## tetragonal Ag$_{2}$GeSe$_{2}$S (No. 83), (110) facet
ML-r2SCAN results
E$_{vac}$ − E$_{VBM}$: 5.52 eV

## trigonal MgMn$_{2}$Sb$_{2}$ (No. 164), (20$\bar{2}$1) facet
ML-r2SCAN results
E$_{vac}$ − E$_{VBM}$: 4.36 eV

## orthorhombic K$_{2}$Sr$_{3}$Ge$_{4}$O$_{11}$F$_{2}$ (No. 42), (100) facet
ML-r2SCAN results
E$_{vac}$ − E$_{VBM}$: 5.82 eV

## orthorhombic Cs$_{2}$Cd$_{3}$TeS$_{3}$ (No. 33), (100) facet
ML-r2SCAN+rVV10 results
E$_{vac}$ − E$_{VBM}$: 3.98 eV

## orthorhombic thulium sesquitelluride (No. 63), (130) facet
ML-r2SCAN+rVV10 results
remark: 4f levels left out
E$_{vac}$ − E$_{VBM}$: 5.07 eV

## triclinic Hf$_{14}$ZrVO$_{32}$ (No. 1), (1$\bar{1}$0) facet
ML-r2SCAN results
E$_{vac}$ − E$_{VBM}$: 5.13 eV

## orthorhombic Sr$_{3}$CoNbO$_{7}$ (No. 41), (100) facet
ML-r2SCAN results
E$_{vac}$ − E$_{VBM}$: 3.51 eV

## GaTa3N6 (Cmc21), (010) surface
ML-r2SCAN results
E$_{vac}$ − E$_{VBM}$: 6.11 eV

## triclinic CH$_{6}$N$_{6}$O$_{5}$ (No. 2), (110) facet
ML-r2SCAN+rVV10 results
E$_{vac}$ − E$_{VBM}$: 6.89 eV

## Cs2CaCdCl6 (Fm-3m), (100) surface
ML-r2SCAN+rVV10 results
E$_{vac}$ − E$_{VBM}$: 6.64 eV

## Pt2ThS4 (I41/a), (100) surface
ML-r2SCAN+rVV10 results
E$_{vac}$ − E$_{VBM}$: 5.22 eV

## TeS5 (C2), (100) surface
ML-r2SCAN+rVV10 results
E$_{vac}$ − E$_{VBM}$: 5.67 eV

## monoclinic V$_{3}$(P$_{2}$S$_{6}$)$_{2}$ (No. 5), (101) facet
ML-r2SCAN+rVV10 results
E$_{vac}$ − E$_{VBM}$: 5.69 eV

## cubic BiRhTe (No. 198), (100) facet
ML-r2SCAN results
E$_{vac}$ − E$_{VBM}$: 4.67 eV

## cubic silicon(IV) sulfide (No. 217), (110) facet
ML-r2SCAN results
E$_{vac}$ − E$_{VBM}$: 6.58 eV

## triclinic CaWO$_{3}$ (No. 2), (1$\bar{1}$0) facet
ML-r2SCAN results
E$_{vac}$ − E$_{VBM}$: 3.49 eV

## Ag2BaTiSe4 (I-42m), (100) surface
ML-r2SCAN+rVV10 results
E$_{vac}$ − E$_{VBM}$: 5.38 eV

## rhombohedral mercury indium selenide (No. 166), (01$\bar{1}$2) facet
ML-r2SCAN+rVV10 results
E$_{vac}$ − E$_{VBM}$: 5.70 eV

## BaPb2Si3O9 (C2/c), (10-1) surface
ML-r2SCAN results
E$_{vac}$ − E$_{VBM}$: 6.11 eV

## monoclinic Ba$_{4}$ZrIr$_{2}$O$_{12}$ (No. 12), (001) facet
ML-r2SCAN results
E$_{vac}$ − E$_{VBM}$: 3.87 eV

## orthorhombic silver niobium oxide (No. 62), (011) facet
ML-r2SCAN results
E$_{vac}$ − E$_{VBM}$: 6.25 eV

## Tl2CaTe2 (R-3m), (0001) surface
ML-r2SCAN results
E$_{vac}$ − E$_{VBM}$: 3.63 eV

## KPrS2 (R-3m), (10-14) surface
ML-r2SCAN+rVV10 results
remark: 4f levels left out
E$_{vac}$ − E$_{VBM}$: 4.98 eV

## orthorhombic aluminum oxide chloride (No. 29), (010) facet
ML-r2SCAN results
E$_{vac}$ − E$_{VBM}$: 8.35 eV

## monoclinic Gd$_{2}$MgHfO$_{6}$ (No. 14), (11$\bar{1}$) facet
ML-r2SCAN results
E$_{vac}$ − E$_{VBM}$: 5.99 eV

## monoclinic potassium metatitanate (No. 15), (31$\bar{1}$) facet
ML-r2SCAN results
E$_{vac}$ − E$_{VBM}$: 4.56 eV

## CaMg2CrN4 (Pmn21), (110) surface
ML-r2SCAN results
E$_{vac}$ − E$_{VBM}$: 3.52 eV

## tetragonal Al$_{2}$TeSe$_{2}$ (No. 109), (110) facet
ML-r2SCAN results
E$_{vac}$ − E$_{VBM}$: 5.65 eV

## triclinic NaTi$_{2}$SbS$_{4}$O$_{2}$ (No. 2), (11$\bar{1}$) facet
ML-r2SCAN results
E$_{vac}$ − E$_{VBM}$: 5.78 eV

## monoclinic K$_{2}$SrSi$_{2}$O$_{6}$ (No. 12), (10$\bar{1}$) facet
ML-r2SCAN results
E$_{vac}$ − E$_{VBM}$: 4.70 eV

## rhombohedral CdInSbSe (No. 160), (0001) facet
ML-r2SCAN results
E$_{vac}$ − E$_{VBM}$: 5.00 eV

## rhombohedral MgGe(BO$_{3}$)$_{2}$ (No. 148), (0001) facet
ML-r2SCAN+rVV10 results
E$_{vac}$ − E$_{VBM}$: 5.66 eV